Rough figures, taken from calculations and perturbed at random.

In this work, the migration barrier within the (0 0 1) plane for Mn migration by the interstitial mechanism in SiC (P63mc, 4H, charge +2, unpaired electrons: 5) at the approximate HSE06 hybrid DFT level is about 1.91 eV.
Q: What is the approximate HSE06 hybrid DFT pair binding energy for N_O^{7+} + Sr_La^{-} ⇌ (N_O–Sr_La)^{6+} (positive if bound) for a N_O-Sr_La pair in A-type La2O3 (remark: N_O–Sr_La(+6) may not be converged; the host may rearrange around N_O(+7); N_O(+7) may not be converged)? A: 1.1 eV.
The approximate HSE06 hybrid DFT functional places the pair binding energy for neutral defects (positive if bound) for a B_Si-Ti_Hf pair in HfSiO4 (I41/amd) at about 0.52 eV.
With approximate HSE06 hybrid DFT, the pair binding energy for neutral defects (positive if bound) for a Te_As-Te_As pair in ZB GaAs is -0.25 eV.
System: CrSb(0001) [P63/mmc] on a UO2F2(0001) [R-3m] substrate (remark: this method failed a lab check: a barrier's change between two metals on one substrate); functional: approximate r2SCAN+rVV10 with HSE06 band edges; Ec − EF at the interface: 0.73 eV.
Using approximate HSE06 hybrid DFT, we find that the metastable transition level ε(0/-) measured down from the CBM for F on O's site next to Y on Hf's site in HfO2 (Pca21) is 0.4 eV.
Using approximate r2SCAN meta-GGA, we find that the diffusion activation energy for Pd migration by the vacancy mechanism in Co (P63/mmc, hcp, on Co's site, paired with a vacancy of Co) is 2.83 eV.
The change in electron barrier height (ΔΦB,n) for Ga for Si in plane 1 (site 3, with 2 Ti and 4 Si as neighbours) at a contact of amorphous Ti0.33Si0.67 on Si, sample 2, according to approximate HSE06 + spin-orbit coupling, is about -0.01 eV.
The approximate HSE06 hybrid DFT result for the transition level ε(-/2-) measured from the VBM of a Li_Zn-N_Se pair in cubic ZnSe is about 0.7 eV.
For the GdTaO4(001) [P2/c]/GaAs(110) [F-43m] heterojunction (remark: 4f levels left out), the approximate r2SCAN+rVV10 with HSE06 band edges conduction band step from GaAs to GdTaO4 is about 0.5 eV.
Going by approximate HSE06 hybrid DFT, the E_seg (relative to bulk Si0.5Ge0.5) for the Si0.5Ge0.5/Si(111) heterojunction with Se on an interfacial Ge or Si site (1.95×10¹⁴ per cm²) (remark: the alloy is an ordered stand-in) should be -0.03 eV.
The approximate HSE06 hybrid DFT data give the pair binding energy for As_Si^{-} + Mg_Si^{2-} ⇌ (As_Si–Mg_Si)^{3-} (positive if bound) for an As_Si-Mg_Si pair in α-quartz SiO2 (P3221) (remark: As_Si–Mg_Si(-3) has rearranged away from the named sites; the host may rearrange around As_Si–Mg_Si(-3); As_Si–Mg_Si(-3) may not be converged) as -1.51 eV.
For a Hf_Al-V_Al pair in α-Al2O3 (R-3c), we find the approximate PBE0 transition level ε(+/0) measured from the VBM to be about 1.3 eV.
For a Ge_Ga-N_O pair in beta-Ga2O3 (remark: the host may rearrange around Ge_Ga–N_O(+3)), the transition level ε(3+/2+) measured from the VBM expected from approximate PBE0 is 0.8 eV.
Note on a Ga_Sn-V_Sn pair in α-SnO: pair binding energy for neutral defects (positive if bound) with approximate HSE06 hybrid DFT is 1.2 eV.
The approximate r2SCAN+rVV10 with HSE06 band edges data give the EF − Ev at the interface for Cmcm NiB(010) on C2/m AlNbO4(001) (remark: this method failed a lab check: a barrier's change between two metals on one substrate) as about 4.21 eV.
Approximate r2SCAN+rVV10 with HSE06 band edges predicts the conduction band step from CuGaSe2 to SrZnF4 for I41/a SrZnF4(101) on I-42d CuGaSe2(101) to be 2.01 eV.
Based on approximate PBE0, the pair binding energy for Si_La^{+} + H_i^{-} ⇌ (Si_La–H_i)^{0} (positive if bound) for a Si_La-H_i pair in A-La2O3 is estimated at about 0.18 eV.
